Calculated results with some random noise added

InGaZnO4 [P2/m], missing indium atom beside a silicon atom occupying a gallium site, an ordered alloy / approximate HSE06 (remark: Si_Ga–v_In can rearrange into a lower defect) / binding energy associated with Si_Ga(+1) + v_In(-3) → Si_Ga–v_In(-2) 0.94 eV
bulk 2H-MoS2, interstitial H and the F-on-S substitution side by side / approximate HSE06 / fixed-charge binding energy (q = +2) -0.2 eV
polar orthorhombic HfO2, La substituting for Hf paired with the O vacancy / approximate HSE06 / binding energy at E_F = mid-gap 1.3 eV
C [Fd-3m], As on C's site next to P on C's site / approximate HSE06 / fixed-charge binding energy for As_C(+1) + P_C(+1) → As_C–P_C(+2) -3.16 eV
orthorhombic Si2N2O, nearest-neighbor pair of a V_N vacancy and aluminum substituting for silicon / approximate HSE06 (remark: Al_Si–v_N can rearrange into a lower defect; v_N can rearrange into a lower defect) / pair binding energy (Al_Si(-1) + v_N(+1) → Al_Si–v_N(0)) 2.02 eV
wurtzite AlN, S on N's site next to a vacancy of N / approximate HSE06 / reaction energy gain for S_N(+1) + v_N(0) → S_N–v_N(+1) 0.49 eV
zinc-blende CdTe, substitutional P on the Te site as a nearest neighbour of the P-on-Te substitution / approximate HSE06 / complex binding energy, P_Te(-1) + P_Te(-1) → P_Te–P_Te(-2) -0.09 eV
zinc-blende InP [F-43m], N_P-V_In complex / approximate HSE06 (remark: N_P–v_In(+3) can rearrange into a lower defect; the host may rearrange around N_P–v_In(+3); N_P–v_In can rearrange into a lower defect; v_In(0) can rearrange into a lower defect; the host may rearrange around v_In(0); v_In can rearrange into a lower defect) / binding energy of the pair in charge state +3 2.1 eV
hexagonal La2O3, Si_La-V_O pair / approximate HSE06 / binding energy (positive if they attract) (between neutral defects) 0.61 eV
diamond cubic Si, P on Si's site next to P on Si's site / approximate HSE06 / binding energy associated with P_Si(+1) + P_Si(+1) + e⁻ → P_Si–P_Si(+1) -0.01 eV
zircon, ZrSiO4, complex of a N_O substitution and substitutional N on the O sublattice / approximate HSE06 (remark: the host may rearrange around N_O–N_O(+3)) / binding energy of the pair in charge state +3 3 eV
beta-Ga2O3 [C2/m], substitutional Mg on the Ga site in the first coordination shell of N at a site normally held by O / approximate HSE06 / binding energy of the -1 complex -0.22 eV
4H-SiC, P on C's site next to Ti on Si's site / approximate HSE06 / binding energy (positive if they attract) (P_C(+1) + Ti_Si(0) → P_C–Ti_Si(+1)) 0.51 eV
fluorite CaF2, La on the Ca site paired with an extra, interstitial H atom / approximate HSE06 (remark: the host may rearrange around La_Ca–H_i(-2); the host may rearrange around La_Ca(-1)) / binding energy of the complex formed via La_Ca(-1) + H_i(-1) → La_Ca–H_i(-2) 0.68 eV
bulk 2H-WS2, first-neighbour pair formed by an interstitial H atom and Ta substituting for W / approximate HSE06 / charge-neutral pair binding energy 1.88 eV
alpha-quartz SiO2 [P3221], single C atom replacing Si directly beside C substituting for Si / approximate HSE06 (remark: the host may rearrange around C_Si–C_Si(-2); some electrons of C_Si–C_Si(-2) may be the host's own; some electrons of C_Si(-2) may be the host's own; the host may rearrange around C_Si(-2)) / pair binding energy for a Fermi level at the conduction band's bottom 1.09 eV